Properties predicted by machine learning for known or invented materials (not first-principles results).

formula & symmetry & functional & bandgap pressure coefficient α_P [meV/GPa] \\
\hline
Bi2Ge3S6 & C2/m & ML-r²SCAN+rVV10 & -119 \\
MgVO(PO₄) & P-1, triclinic & ML-r²SCAN+U & -4 \\
V₃(O₂)F₁₃ & P2₁/m, monoclinic & ML-r²SCAN+U & -30 \\
CdC10N2H8Cl2 & Cmmm & ML-r²SCAN+rVV10 & -129 \\